# Properties predicted by machine learning for possibly hypothetical materials

Crystal; Symmetry; System; Theory; Remark; Result
K0.5Ag0.5NbO3/NaTaO3 (substrate: Ba0.5Sr0.5Zr0.25Ge0.75O3(001)); -; -; an ML model of a dielectric-dependent hybrid + SOC; this method failed a lab check; conduction band offset of NaTaO3 with respect to K0.5Ag0.5NbO3 0.99 eV
YNdO2Se; P2_1/m, No. 11; O antisite on the Se site; ML-DFT-HSE06; "further charges may be stable; 4f levels left out"; (-/0) CTL above the VBM 3.20 eV
Cs3Zr12In3Ag; P4/mmm, No. 123; (101) surface plane; ML-DFT-r2SCAN; -; surface energy 0.91 J/m2
amorphous Tb0.7Zr0.3O1.65 on InGaAs2; -; -; ML-r²SCAN with hybrid band edges; "a learned potential made the glass; this method failed a lab check; 4f levels left out"; conduction band offset (CBO, Tb0.7Zr0.3O1.65 relative to InGaAs2) 2.62 eV
HfTa4As4; I4/m; -; ML-DFT-r2SCAN; -; electrical resistivity at 300 K 48 uOhm cm
KBiGeO4; P2/c, No. 13; -; ML-r²SCAN+rVV10; -; conduction-band effective mass 0.94 m_0
LiGaSe2; P-4m2; (001) surface; ML-r²SCAN+rVV10; -; surface energy 0.58 J/m2
ScP4; P2_1/c, No. 14; migration of the Sc interstitial, ion charge: 2, path: the easiest; ML-HSE06 on a learned potential's paths; -; activation energy for migration 1.10 eV
SrGa3Ge2Ir7Rh28; P3, No. 143; -; ML-DFT-r2SCAN; -; plasma energy ħω_p 3.03 eV
BaSc2Se4; Pmmn, No. 59; (301) surface plane; ML-DFT-r2SCAN; -; ionisation energy 5.23 eV
BaSrSi; Pnma, No. 62; Si vacancy; ML-DD-RSH-CAM; further charges may be stable; (0/+) CTL above the VBM 0.55 eV
KYbMnTa2C5; Cc, No. 9; -; ML-DFT-HSE06; -; predicted energy gap 0.00 eV
BaBe2Ga3As3O15; P-1; -; ML-DFT-HSE06; -; electronic contribution to the dielectric constant 3.10
SbP2; C2/m, No. 12; -; ML-r²SCAN+rVV10; -; compression modulus 28.4 GPa
Hf26Sc6Ni9Rh18; R3m, No. 160; -; ML-DFT-r2SCAN; -; predicted energy gap 0.00 eV
Zr; P6/mmm; dilute Al solute; ML-DFT-r2SCAN; -; enthalpy of dissolution of the solute from its elemental form -0.75 eV
AlAs0.25P0.75/ZnS0.25Se0.75 on GaAs(001); -; -; ML-HSE06 + SOC; this method failed a lab check; valence band offset of AlAs0.25P0.75 with respect to ZnS0.25Se0.75 0.28 eV
a-Al0.58Si0.23Ta0.19O1.805; -; -; ML-DFT-r2SCAN; a learned potential made the glass; formation energy E_f -3.03 eV atom⁻¹
Si0.09375Ge0.90625/Si0.875Sn0.125 (substrate: Ge(110)); -; -; ML-HSE06 + SOC; this method failed a lab check; conduction band offset of Si0.875Sn0.125 with respect to Si0.09375Ge0.90625 -0.31 eV
cubic MgTe2(100) with a cubic NaF(100) overlayer; -; -; ML-r²SCAN+rVV10; this method failed a lab check; W_sep 0.20 J/m2
Bi5Ru5S6O9; P2_1, No. 4; -; ML-r²SCAN+U+rVV10; -; rigidity modulus 47.7 GPa
HfVAs4; P-3, No. 147; (10-10) surface plane; ML-RPBE; -; energy of hydrogen adsorption with the revised Perdew–Burke–Ernzerhof (RPBE) functional -0.12 eV
Bi(0001)/MgF2(100) interface; -; -; ML-r²SCAN+rVV10; this method failed a lab check; W_sep 0.19 J/m2
ordered MgBr0.5Cl1.5; R-3m, No. 166; Mg-site Al; ML-DFT-HSE06; further charges may be stable; (0/+) CTL above the VBM 5.00 eV